Machine-learning estimates, not calculations

ML-predicted r2SCAN+rVV10 predicts that a film of orthorhombic copper germanide (001) on fcc rhodium(100) has an ideal work of separation (W_sep) of 4.2 J/m^2.
ML-predicted r2SCAN+rVV10 gives a film of cubic lanthanum monosulfide (100) on monoclinic CuAl(001) an ideal work of separation (W_sep) of 1.8 J/m^2.
ML-predicted r2SCAN+rVV10 predicts that Pt(111) on TiB(101) (FeB structure) (remark: this method has passed no lab check, and failed one on pairs that react) has a separation work of 4.5 J/m^2.
ML-predicted r2SCAN+rVV10 predicts that a film of cubic indium antimonide (100) on rhombohedral strontium cyanamide (01-12) has an ideal work of separation (W_sep) of 0.4 J/m^2.